* BaCaTc2O6 in I4/mmm: ML-hybrid DFT (HSE06) estimated band gap 2.6 eV
* ω-Hf, Cu in dilute solid solution: ML-DFT (r2SCAN) heat of solution from its element 0.7 eV
* Zn2NiFe3O8 in P-1: ML-r2SCAN+U shear modulus 68 GPa
* rhombohedral Al3As3Ge2 in R3m, #160: ML-DFT (r2SCAN) hole mass 0.4 m_e
* trigonal Ba2Gd3NbO15Ti3 in P3c1, #158: ML-DFT (r2SCAN) hole mass 4 m_e
* monoclinic AsGe2O7Sr in C2, #5: ML-r2SCAN+U mean electron mass 2.0 m_e
* hexagonal Se2W in P6_3/mmc, #194, chlorine substitutional on selenium, at the chemical potential limit most favorable to the defect: ML-r2SCAN+rVV10 with HSE06 band edges (remark: further charges may be stable) formation energy with Fermi level in mid gap 1.2 eV
* orthorhombic La5P2Si2 in Cmce, #64: ML-r2SCAN+rVV10 plasma frequency 1.9 eV